Machine-learning estimates, not calculations

- α-quartz SiO2 in P3221, Cu substituting for Si immediately neighbouring Hf substituting for Si: ML-estimated HSE06 binding energy of the 0 complex 0.79 eV
- monoclinic HfO2, one Li atom in an interstitial position in the first coordination shell of Si occupying one O site: estimated HSE06 binding energy of the +5 complex -0.33 eV
- 4H-SiC in P63mc, Hf substituting for C adjacent to the Cl-on-C substitution: surrogate HSE06 binding energy (positive if they attract) (Cl_C(+2) + Hf_C(0) → Cl_C–Hf_C(+2)) 0.52 eV
- zinc-blende GaAs in F-43m, S at a site normally held by As and Al substituting for Ga on neighbouring sites: ML-HSE06 binding energy associated with Al_Ga(0) + S_As(+1) → Al_Ga–S_As(+1) 0.07 eV
- silicon, nearest-neighbour configuration of Ta on the Si sublattice and a single S atom replacing Si: ML-predicted HSE06 binding energy (positive if they attract) (Fermi level at mid-gap) 0.94 eV
- cubic Y2O3, Fe interstitial paired with an extra, interstitial Li atom: estimated HSE06 pair binding energy at total charge +3 -0.42 eV
- α-Al2O3, Sn on Al's site next to Zn on Al's site: ML-predicted HSE06 reaction energy gain for Sn_Al(+1) + Zn_Al(0) → Sn_Al–Zn_Al(+1) 0.11 eV
- zinc-blende ZnS, Li atom at an interstitial site beside the Zn vacancy: ML-HSE06 binding energy (Fermi level at the conduction band's bottom) 1.61 eV